Properties predicted by machine learning

Pd4Cu3Ga2 (space group I4mm) | ML-r2SCAN meta-GGA | imaginary dielectric function ε2 (interband only) at 0.75 eV: 49.4
Pd2Cu3Al2 (space group C2/m) | ML-r2SCAN meta-GGA | imaginary dielectric function ε2 (interband only) at 0.75 eV: 40.2
Ti4Ru5Ge (space group P4/mmm) | ML-r2SCAN meta-GGA | imaginary dielectric function ε2 (interband only) at 0.75 eV: 16.7
Mg15Sn15P4Pt5Rh6 (space group R-3m) | ML-r2SCAN meta-GGA | imaginary dielectric function ε2 (interband only) at 0.75 eV: 41.5
rhombohedral La8Ge3Te4Se (space group R-3m) | ML-r2SCAN+rVV10 | imaginary dielectric function ε2 (interband only) at 0.75 eV: 1.37
hexagonal CeNiSn (space group P6_3/mmc) | ML-r2SCAN meta-GGA | imaginary dielectric function ε2 (interband only) at 0.75 eV: 34.6
orthorhombic La3Mg11 (space group Immm) | ML-r2SCAN meta-GGA | imaginary dielectric function ε2 (interband only) at 0.75 eV: 59
orthorhombic NbRh2Pd2 (space group Cmcm) | ML-r2SCAN meta-GGA | imaginary dielectric function ε2 (interband only) at 0.75 eV: 64
trigonal Ta3MoGa2C2 (space group P3m1) | ML-r2SCAN meta-GGA | imaginary dielectric function ε2 (interband only) at 0.75 eV: 34.4
orthorhombic In25Ag6Sn4 (space group Pna2_1) | ML-r2SCAN meta-GGA | imaginary dielectric function ε2 (interband only) at 0.75 eV: 130
orthorhombic La2Pt6AlSi (space group Pmmn) | ML-r2SCAN meta-GGA | imaginary dielectric function ε2 (interband only) at 0.75 eV: 44.8
orthorhombic Hf2Zn4In3 (space group Cmce) | ML-r2SCAN meta-GGA | imaginary dielectric function ε2 (interband only) at 0.75 eV: 43.1